Values estimated by a neural network for real and hypothetical materials.

We ran ML-r2SCAN on silicon potassium boron oxide glass (K/(Si+K+B) = 0.22, B/(Si+K+B) = 0.21) (remark: a learned potential made the glass) and found that its static relative permittivity ε_r is 5.00.
We ran ML-r2SCAN on the (1 0 -2) facet of lithium copper fluoride (Li2CuF4) in P2_1/c (from the bulk band edges) and found that its VBM depth below vacuum is 6.23 eV.
We ran ML-GW (G0W0 from r²SCAN) on SnTe3O8 in Ia-3 and found that its estimated bandgap is 5.36 eV.
We ran ML-r2SCAN on a neutral vacant O site (Va_O) in Y2(AsO4)(PO4) in I-4m2 (at the O-rich extreme) and found that its energy of formation is 3.09 eV.
When the H interstitial (H_i) in zinc tin trioxide (ZnSnO3) in R3c is calculated with ML-HSE06 (remark: further charges may be stable), the (1+/0) thermodynamic transition level above the valence band edge is 3.16 eV.
When Te-As-Ge glass (27 at.% As and 10 at.% Ge, balance Te) is calculated with ML-r²SCAN with HSE06's shift (remark: a learned potential made the glass; this method failed a lab check), the estimated E_g (Tauc) is 0.68 eV.
We ran ML-r²SCAN+rVV10 on Ge-Ga-Se glass (25 at.% Ga and 24 at.% Se, balance Ge) (remark: a learned potential made the glass) and found that its gravimetric density is 5.11 g/cm3.
When Na4CrW2VO12 in P-1 is calculated with ML-r²SCAN+U, the m_e* is 1.02 m_0.
When Hf6Ti6SiNi6P11 in P-62m is calculated with ML-r2SCAN, the ħω_p is 1.98 eV.
We ran ML-r²SCAN with HSE06 band edges on interstitial S (S_i) in dilithium sulfide (Li2S) in Fm-3m (Δμ at the growth limit of lowest defect ΔH_f) (remark: further charges may be stable) and found that its E_form (E_F at midgap) is 1.97 eV.
When titanium hafnium lanthanum oxide glass (Hf/(Ti+Hf+La) = 0.23, La/(Ti+Hf+La) = 0.17) is calculated with ML-r²SCAN+rVV10 (remark: a learned potential made the glass), the gravimetric density is 5.74 g/cm3.
When titanium niobium tantalum oxide glass (Nb/(Ti+Nb+Ta) = 0.34, Ta/(Ti+Nb+Ta) = 0.26) is calculated with ML-r²SCAN+rVV10 (remark: a learned potential made the glass), the formation energy E_f is -3.05 eV per atom.